Estimated by a model fitted to DFT

When the fcc Co(110)/orthorhombic V$_{2}$MoO$_{8}$(010) interface is calculated with ML-predicted r2SCAN+rVV10 (remark: this method failed a lab check: work of separation), the work of separation (WoS) is 2.36 J m-2.
We ran ML-predicted r2SCAN+rVV10 on Pm-3m YAg(100) on P63/mmc PdTe(0001) and found that its work of separation (WoS) is 3.68 J m-2.
When the cubic ZrRu(100)/rhombohedral RbLaO$_{2}$(0001) interface is calculated with ML-predicted r2SCAN+rVV10 (remark: this method failed a lab check: work of separation), the work of separation (WoS) is 0.52 J m-2.
We ran ML-predicted r2SCAN+rVV10 on Fm-3m DyH2(111) on Pm-3m TaIr3(111) and found that its work of separation (WoS) is 3.12 J m-2.
When the cubic ZnGa$_{2}$O$_{4}$(110)/α-Ge$_{3}$N$_{4}$(10$\bar{1}$0) interface is calculated with ML-predicted r2SCAN+rVV10, the work of separation (WoS) is 2.57 J m-2.
We ran ML-predicted r2SCAN+rVV10 on the orthorhombic Y$_{4}$C$_{5}$(010)/L10 NbIr(101) interface and found that its work of separation (WoS) is 3.49 J m-2.
When P4/mmm NbRu(101) on P-3m1 Nd2O2Se(01-11) is calculated with ML-predicted r2SCAN+rVV10 (remark: this method failed a lab check: work of separation), the work of separation (WoS) is 1.74 J m-2.
We ran ML-predicted r2SCAN+rVV10 on the cubic NbO(100)/hexagonal LiPd(10$\bar{1}$0) interface and found that its work of separation (WoS) is 3.39 J m-2.
We ran ML-predicted r2SCAN+rVV10 on the rhombohedral CuGaO$_{2}$(01$\bar{1}$2)/cubic ZnGa$_{2}$O$_{4}$(100) interface and found that its work of separation (WoS) is 1.73 J m-2.
We ran ML-predicted r2SCAN+rVV10 on the cubic SrHg(111)/bcc V(110) interface and found that its work of separation (WoS) is 2.14 J m-2.
We ran ML-predicted r2SCAN+rVV10 on the hexagonal NbSe$_{2}$(0001)/cubic HfN(100) interface and found that its work of separation (WoS) is 1.9 J m-2.
When Pm-3n W(110) on I4/mcm Nb5Ge3(110) is calculated with ML-predicted r2SCAN+rVV10, the work of separation (WoS) is 5.17 J m-2.
When the orthorhombic Cu$_{2}$SnTe$_{3}$(101)/orthorhombic Cu$_{2}$GeTe$_{3}$(101) interface is calculated with ML-predicted r2SCAN+rVV10, the work of separation (WoS) is 0.81 J m-2.
We ran ML-predicted r2SCAN+rVV10 on R-3m Ca2AsI(10-14) on I-42m Cu2CdSiTe4(001) and found that its work of separation (WoS) is 0.79 J m-2.
When the orthorhombic GeAsSe(001)/orthorhombic Ca$_{3}$VN$_{3}$(100) interface is calculated with ML-predicted r2SCAN+rVV10, the work of separation (WoS) is 0.59 J m-2.
When the tetragonal Bi$_{2}$O$_{2}$Se(112)/orthorhombic TlF(100) interface is calculated with ML-predicted r2SCAN+rVV10, the work of separation (WoS) is 0.35 J m-2.